Compound; Symmetry; Case; Theory; Remark; Result
Cr1 O6 Rh3; No. 146; -; ML-r2SCAN+U; -; estimated band gap E_g 1.53 eV
In0.25Al0.125Ga0.625N/In0.375Al0.625N interface, pseudomorphic on GaN(0001); -; -; ML-HSE06 + spin-orbit coupling; this method failed a lab check; electron barrier from In0.25Al0.125Ga0.625N into In0.375Al0.625N 0.13 eV
C13H10Cl2O3(001) surface; No. 2; -; ML-r2SCAN; -; surface energy per unit area 0.04 J/m2
TiNbZn; Fmm2; (001) surface; ML-r2SCAN; -; WF 4.41 eV
Cd2 Ni1(041) surface; No. 63; -; ML-r2SCAN; -; surface energy per unit area 0.93 J/m2
Ir3W on an amorphous HfSiO4 substrate; -; -; ML-r2SCAN; a learned potential made the glass; work of separation with slabs frozen at the interface geometry 1.12 J/m2
F7 Si1 V1; No. 1; -; ML-HSE06; -; high-frequency relative permittivity 2.12
GeSbTe glass (atomic ratio Ge:Sb:Te = 13:47:40); -; -; ML-r2SCAN+rVV10; a learned potential made the glass; formation energy E_f 0.06 eV per atom
F6 Mg1 Mn1; No. 157; -; ML-r2SCAN+U and HSE06; -; ε(0) 5.13
Rh (111) deposited on SnO (001) (litharge type); -; -; ML-r2SCAN+rVV10; this method failed a lab check; work of separation 2.26 J/m2
Cu12 Gd1 Rh3 Th2; No. 216; -; ML-r2SCAN; without LO-TO splitting; maximum zone-center phonon frequency (no LO-TO splitting) 275 cm⁻¹
S1 Se3 Zn4; No. 160; Li at the Zn position, under the most favorable growth conditions for the defect; ML-r2SCAN with HSE06 band edges; further charges may be stable; defect formation energy with E_F halfway between the VBM and CBM -0.21 eV